# Output of a DFT surrogate for known or invented materials

[ML-HSE06 on a learned potential's paths] Pd3P2O8 (P-3m1), palladium vacancy (V_Pd) diffusion, ion charge: 2, path: the easiest: migration barrier = 1.41 eV
[ML-DD-RSH-CAM] gallium(II) sulfide (GaS) (P63/mmc), nitrogen substitutional on sulfur (remark: further charges may be stable): transition level above valence band (0/-1) = 0.98 eV
[ML-r2SCAN] FeNb on amorphous HfO2 with 7 O/nm² between them (remark: a learned potential made the glass; this method failed a lab check): effective work function = 4.22 eV
[ML-r²SCAN+rVV10] CuSm2RbS4 (Cmcm) (remark: without LO-TO splitting): top optical phonon = 330 cm-1
[ML-r²SCAN+rVV10 with HSE06 band edges] Fm-3m PbS(110) on P42/nmc HfO2(100): valence offset (film less substrate) = 2.90 eV
[ML-r2SCAN] aluminum (Al) (Fm-3m), Se in dilute solid solution: heat of solution from its element = 1.04 eV
[ML-r²SCAN with HSE06 band edges] Zr(SO4)2·4H2O (Fddd), hydrogen self-interstitial (remark: further charges may be stable): transition level above valence band (0/-1) = 4.63 eV
[ML-r²SCAN+rVV10] Fr2Rh3S4 (Fmmm), (100) surface: surface energy = 0.31 J/m2